Estimates, from a fitted model

# ML-estimated C44 [GPa]; ML-estimated fusion temperature [K]
KSn2Cl5 9.9 562
Cu2SiO4 [R-3] 51 1509
Pb0.96Ba0.04O2 47.5 1346
Co2.925Ca0.081Zn0.069Y0.2In1.7Si3O12 [Ia-3d] 78 1779
CeAlIn5 32.0 1085
Cu0.84Au0.16 [Fm-3m] 68 1220
BaNiCr 9.7 1035
CsPt2Br5 7.4 745
Li2Br 14.7 832
EuTi0.97Nb0.03O3 [Pm-3m] 111 2238
B2Ca 79 2167
Al0.8Ti0.05Co6.27Ru0.88 131 1520
TaGa2 63 1503
rubidium strontium fluoride 16.3 1373
La1.6Ba0.4Zn17 49.6 1199
As2Ga2Li8O14Pt 52 1228